Estimated by a model fitted to DFT

MgPd(110)/Ni$_3$C(11$\bar{2}$3) interface by ML-r²SCAN+rVV10 -> work of interfacial separation 3.09 J/m2
Pm-3m TbMg(100) on Pm-3m CsPbBr3(100) by ML-r²SCAN+rVV10 (remark: this method failed a lab check: work of separation) -> work of interfacial separation 2.02 J/m2
Fm-3m GdSb(100) on P6/mmm ScB2(10-11) by ML-r²SCAN+rVV10 -> work of interfacial separation 1.58 J/m2
Ti$_9$Se$_2$(010)/LaNi$_2$(110) interface by ML-r²SCAN+rVV10 -> work of interfacial separation 2.46 J/m2
Sr(10$\bar{1}$0)/cubic C(110) interface by ML-r²SCAN+rVV10 (remark: this method failed a lab check: work of separation) -> work of interfacial separation 2.63 J/m2
TaN(11$\bar{2}$0) (P$\bar{6}$2m)/TiO$_2$(100) (P4$_2$/mnm) interface by ML-r²SCAN+rVV10 (remark: this method failed a lab check: work of separation) -> work of interfacial separation 2.05 J/m2
NiAl(110) on top of cubic perovskite-type SrVO$_3$(110) by ML-r²SCAN+rVV10 (remark: this method has passed no lab check, and failed one on pairs that react) -> work of separation (WoS) 1.05 J/m2
NdSb(100)/NbP(001) interface by ML-r²SCAN+rVV10 -> work of interfacial separation 2.35 J/m2
MoN(11$\bar{2}$0)/CrB(021) interface by ML-r²SCAN+rVV10 -> work of interfacial separation 5.53 J/m2
Sb(0001) on top of rock salt-type ZrC(001) by ML-r²SCAN+rVV10 (remark: this method has passed no lab check, and failed one on pairs that react) -> work of separation (WoS) 0.77 J/m2
hexagonal C(0001)/SrSn(111) interface by ML-r²SCAN+rVV10 -> work of interfacial separation 0.32 J/m2
C2/c BiVO4(11-1) on R-3m MgCN2(01-12) by ML-r²SCAN+rVV10 -> work of interfacial separation 0.5 J/m2
AuSn$_4$(001)/HfB$_2$(0001) interface by ML-r²SCAN+rVV10 -> work of interfacial separation 3.25 J/m2
Ti$_2$Se(010)/NbFeSb(110) interface by ML-r²SCAN+rVV10 (remark: this method failed a lab check: work of separation) -> work of interfacial separation 2.59 J/m2
Nb$_3$B$_2$(111)/Y$_2$Si$_2$O$_7$(010) interface by ML-r²SCAN+rVV10 (remark: this method failed a lab check: work of separation) -> work of interfacial separation 1.52 J/m2
Pd(111)/Ca$_2$V$_2$O$_7$(001) interface by ML-r²SCAN+rVV10 (remark: this method failed a lab check: work of separation) -> work of interfacial separation 0.98 J/m2
Fd-3m Ti2C(110) on R-3m KNdS2(10-14) by ML-r²SCAN+rVV10 (remark: this method failed a lab check: work of separation) -> work of interfacial separation 1.56 J/m2
Ar(111)/RbHoS$_2$(0001) interface by ML-r²SCAN+rVV10 -> work of interfacial separation 0.07 J/m2
Cmcm SrSn(001) on Pnnm OsP2(001) by ML-r²SCAN+rVV10 (remark: this method failed a lab check: work of separation) -> work of interfacial separation 1.84 J/m2
Pd$_3$Sn(100)/Nb$_3$B$_4$(001) interface by ML-r²SCAN+rVV10 -> work of interfacial separation 4.22 J/m2
GaS(0001)/MgF$_2$(101) interface by ML-r²SCAN+rVV10 -> work of interfacial separation 0.22 J/m2
β-W(110)/trigonal GeO$_2$(10$\bar{1}$1) interface by ML-r²SCAN+rVV10 (remark: this method failed a lab check: work of separation) -> work of interfacial separation 3.15 J/m2
C2/m Ni3Sn4(20-1) on I4/mmm Ca4P2O(101) by ML-r²SCAN+rVV10 (remark: this method failed a lab check: work of separation) -> work of interfacial separation 1.22 J/m2
Ni$_3$C(10$\bar{1}$4)/AgGaTe$_2$(101) interface by ML-r²SCAN+rVV10 (remark: this method failed a lab check: work of separation) -> work of interfacial separation 2.42 J/m2